Estimated by a model fitted to DFT

* NbN(100) (Fm3̄m)/LiZn(111) (Fd3̄m) interface: ML-predicted r2SCAN+rVV10 ideal work of separation 1.46 J/m2
* P63/mmc NiAs(10-11) on Im-3m Fe(110): ML-predicted r2SCAN+rVV10 ideal work of separation 3.55 J/m2
* PtGe(011) (Pnma)/Cu₂SnTe₃(121) (Imm2) interface: ML-predicted r2SCAN+rVV10 ideal work of separation 0.93 J/m2
* WC(101̄1) (P6̄m2)/NiSi(011) (Pnma) interface: ML-predicted r2SCAN+rVV10 ideal work of separation 3.73 J/m2